Predictions of a model fitted to DFT for possibly hypothetical materials (not first-principles results).

NaTlCaBr₄ (Imma, No. 74)
functional: ML-r2SCAN+rVV10
B_0: 20.5 GPa

hafnium diphosphate (Pnnm, No. 58)
functional: ML-hybrid DFT (HSE06)
estimated E_g: 6.92 eV

amorphous Co₆₆Ta₃₄
functional: ML-DFT (r2SCAN)
remark: a learned potential made the glass
formation energy E_f: 0.03 eV atom⁻¹

Cu₃TaS₄ (110)/MgSb₂O₆ (100) heterojunction
functional: ML-r2SCAN+rVV10 with HSE06 band edges
ΔE_v (film relative to the substrate): 2.63 eV

In0.625Ga0.375P0.625Sb0.375/GaAs0.3125Sb0.6875 on InP(001)
functional: ML-HSE06 with spin–orbit coupling
remark: this method failed a lab check
ΔE_v (first layer relative to the second layer): -0.30 eV

Sn₄Si (P4₂/nmc, No. 137), neutral missing Sn atom (V_Sn), in the tin-rich limit
functional: ML-DFT (r2SCAN)
formation energy E_f: 1.79 eV

K₂Li₁₄Pb₃O₁₄ (103) (Immm, No. 71)
functional: ML-DFT (r2SCAN)
VBM depth below vacuum: 4.39 eV

Pd8Sn2Ge (P4/mmm)
functional: ML-DFT (r2SCAN)
ΔH_f: -0.51 eV atom⁻¹

β-Ga₂O₃ (001) contacted by YAg
functional: ML-r2SCAN with HSE06 band edges
remark: this method failed a lab check
electron injection barrier: -0.09 eV

amorphous Zr₅₀N₄₁Ni₉
functional: ML-DFT (r2SCAN)
remark: a learned potential made the glass
formation energy E_f: -1.33 eV atom⁻¹

Er₂MoO₆ (112̄) (C2/c, No. 15)
functional: ML-DFT (r2SCAN)
remark: 4f levels left out
VBM depth below vacuum: 6.63 eV

Sr₃Si₂As₄ (C2/c, No. 15), substitutional O impurity at the As site (O_As)
functional: ML-r2SCAN+rVV10 with HSE06 band edges
remark: further charges may be stable
(+/0) CTL above the VBM: 1.44 eV

Sr₃In₂P₄ (Pnnm, No. 58), substitutional Mg impurity at the In site (Mg_In)
functional: ML-hybrid DFT (HSE06)
remark: further charges may be stable
(+/0) CTL above the VBM: 0.01 eV

Na3Li2TaNi3GeO10 (P-1)
functional: ML-r2SCAN+U and HSE06
high-frequency relative permittivity: 3.59

amorphous Al₂O₃-TiO₂-HfO₂-SrO (molar ratio 29.9:31.2:22.1:16.9)
functional: ML-r2SCAN+rVV10
remark: a learned potential made the glass
Young modulus: 120 GPa

amorphous In₂O₃-SiO₂-ZnO-HfO₂ (molar ratio 42.9:22.9:21.4:12.9)
functional: ML-r2SCAN+rVV10
remark: a learned potential made the glass
Young modulus: 103 GPa

SrYMg6 (Amm2), Y and Sr on each other's sites, charge: 0
functional: ML-DFT (r2SCAN)
close anti-site pair energy: -0.05 eV

I41/a HfGeO4(001) on Fm-3m RbCl(100)
functional: ML-r2SCAN+rVV10 with HSE06 band edges
ΔE_v (film relative to the substrate): -0.82 eV

Rb₃PrCd₃Bi₂Se₉ (R3̄, No. 148)
functional: ML-r2SCAN+rVV10
remark: 4f levels left out
estimated E_g: 1.94 eV

film of NbP (101) on CaO₂ (001)
functional: ML-r2SCAN+rVV10 with HSE06 band edges
remark: this method failed a lab check
electron injection barrier: 3.40 eV

AgFCN (100) (C2/c, No. 15), from the bulk band edges
functional: ML-hybrid DFT (HSE06)
VBM depth below vacuum: 6.78 eV

amorphous Ba69Hf17Fe14 oxide
functional: ML-r2SCAN+rVV10
remark: a learned potential made the glass
Young modulus: 47.9 GPa

In₀.₄₃₇₅Al₀.₂₅Ga₀.₃₁₂₅P/AlAs heterostructure, (001) orientation, at the in-plane lattice constant of InAs
functional: ML-HSE06 with spin–orbit coupling
remark: this method failed a lab check
ΔE_v (first layer relative to the second layer): 0.03 eV

CrAs (I-43m)
functional: ML-DFT (r2SCAN)
estimated E_g: 0.00 eV